ML-DFT-HSE06 predicts that Nb₂O₉Sr₄ in P1̄ has an estimated band gap E_g of 4.71 eV.
ML-DFT-r2SCAN predicts that Ga₂K₅P in I4/mcm has a Drude plasma energy ħΩ_p of 1.54 eV.